Approximate values from a learned model for materials that may not exist.

ML-r²SCAN run on Mg4Sb3O4 (No. 38) (remark: probably metallic, and in good metals electrons carry most of the heat) finished: lower limit of lattice thermal conductivity = 0.9 W m-1 K-1
ML-r²SCAN run on MnCo5Pt4 (C2/m) (remark: probably metallic, and in good metals electrons carry most of the heat) finished: lower limit of lattice thermal conductivity = 0.9 W m-1 K-1